Estimates, from a fitted model

For each compound: ML-estimated volume per atom V₀ [Å³]; ML-estimated thermal conductivity λ [W/(m K)]; ML-estimated bulk modulus [GPa]; ML-estimated tensile modulus [GPa]; ML-estimated formation energy [eV atom⁻¹]
Pd₂Si₀.₉₃₅O₂.₆Cl₃.₄H₀.₄₀₈ 19.40 3.0 21 27 -1.26
RuIn₂.₈₈Zn₀.₁₂ 21.9 3.9 90 120 -0.19
SiC0.95N0.05 10.49 110 210 410 -0.34
C1 Mg1 P1 Ru2 12.94 10 190 220 -0.36
Bi2 Mn1 Nb4 19.85 4.7 120 130 -0.09
ordered Mg₀.₅Zn₀.₅As 20.5 1.7 59 80 -0.41
Al1 Ge2 19.42 31 67 90 -0.05
Ca1 Cu1 K2 O5 Si1 14.82 2.6 67 80 -2.43
Y₂.₂CuDy₀.₈GeS₇ 20.4 1.0 72 90 -1.66
O4 Sm1 Sr2 16.33 2.0 100 130 -3.27
Fe1 H1 Mo1 O5 12.71 3.0 52 75 -1.70
Y3AlSe6 25.7 1.2 61 71 -1.87
Cs1 O3 Os1 P1 18.45 2.6 34 50 -1.95
Ba1 F1 N5 O3 Pd5 13.90 4.6 90 90 -0.48
Ge1 Sr2 Te4 34.5 0.75 27 32 -1.11
H8 La5 N1 O12 11.96 1.8 68 73 -2.34
Ge1 O5 P1 Rb1 13.91 2.4 75 120 -2.38
Ni2Si2Yb 14.78 27 140 160 -0.75
As1 Cs1 O4 Zn1 18.03 1.9 34 45 -1.88
Cs4TeAs2Se14 33.1 0.42 14 20 -0.54
Cl9 Mo3 Rb1 24.6 1.4 21 25 -1.34
Rb4 Sb3 Se14 31.9 0.65 15 21 -0.58
Cr6 K13 O3 S4 27.0 1.9 25 31 -0.99
Co2 K5 La1 N12 O24 13.30 1.5 32 35 -0.87
MgP3HO9 11.59 2.5 59 90 -2.43
Br1 I3 O1 Pr2 32.3 0.8 24 34 -2.36
Cu2 Dy1 K2 S4 22.1 1.1 41 57 -1.33
Al1 Co2 Cu1 11.79 65 160 180 -0.22
Zn₃H₂SeCO₈ 10.92 1.2 61 69 -1.43
La4Fe2CuO10 12.62 3.1 140 170 -2.88
Ba2 Fe1 Ga1 O5 15.44 3.0 100 120 -2.53
O9 Pb2 Si2 Zn2 13.25 2.1 90 100 -2.14